Estimates, from a fitted model

# ML-estimated θ_D [kelvins]; ML-estimated bulk modulus K [GPa]; ML-estimated atomic volume Ω [Å³]; ML-estimated Young modulus [gigapascals]
B24 Mo10 Sb5: 590 210 10.64 340
In1 La1 Zn1: 259 57 25.8 90
Al2 Cu1 Se4: 248 50 22.8 55
CeMgSb2 [P4/nmm]: 221 56 28.1 75
S0.89Mn1.11As: 310 57 17.44 100
Ti0.9In0.1FeCo0.25Sb: 364 130 16.54 170
Mo9 N2 Ni9 Zr3: 413 250 13.38 280
O2 Sn1 Ti1: 372 110 14.49 120
BaSr13: 140 12 56.0 14
Ge3 Mn1 Sr1: 266 61 20.3 100
Cs0.95Ni1.395Zn0.465Te2: 153 27 28.5 36
As2 Cu2 Mn1 O8 Sr1: 333 70 13.42 74
Al1 W3: 431 270 15.33 380
Ga2 Ni5 Si1: 395 180 11.67 190
Ge3 Ni1 Sr1: 321 77 19.12 110
Au1 Co1 Ga1: 257 160 14.01 130
Ir0.58Rh0.3312Ni0.0288Se2 [Pa-3, no. 205]: 235 120 18.71 110
Mo2 O1: 398 270 12.32 220
BaAu0.2Ga0.8Ge [P-6m2]: 238 46 27.7 69
Bi1 Ni1 O1: 234 110 15.47 110
Co1 V2: 443 200 12.65 190
CeCo2P0.39Ge1.61: 347 120 16.21 170
Al4 Cu1 Gd2 Ge2: 323 80 19.25 110
ZrNb1.3Zn0.7: 273 130 18.84 120
Pd2 Sn1 Y2: 233 90 21.5 90
Cu1 Sb2: 238 71 22.9 80
Hf0.8Fe0.5Co0.5As: 324 160 15.12 200
La1 Ni2 P1 Sn1: 327 110 17.70 140
Nb0.75Mn2.25: 410 140 13.48 210
Ga2 Lu1 Pt5: 246 190 15.72 180
Ag1 S2: 238 59 19.64 45
Nd1 Pt5 Si1: 269 190 16.80 190